# Approximate values from a learned model for known or invented materials (not simulated directly)

Within ML-r2SCAN, Zr in Mo at 650 K is found to have a free energy of solute segregation to grain boundaries of -0.61 eV.

Pd alloyed with Te (T = 500 K) was studied in ML-r2SCAN, where its free energy of solute segregation to grain boundaries equals -0.55 eV.

Within ML-r2SCAN, Ni alloyed with P (T = 900 K) is found to have a free energy of solute segregation to grain boundaries of -1.00 eV.

Ru alloyed with I (T = 700 K) was studied in ML-r2SCAN, where its free energy of solute segregation to grain boundaries equals -1.42 eV.